Formula, Method, Density [g/cm³]
a-Ga0.09Sb0.14Te0.43Se0.34, an ML model of a learned potential, 5.4
"amorphous silicon yttrium tantalum oxynitride (Y/(Si+Y+Ta) = 0.15, Ta/(Si+Y+Ta) = 0.11, N/(N+O) = 0.18)", an ML model of a learned potential, 3.5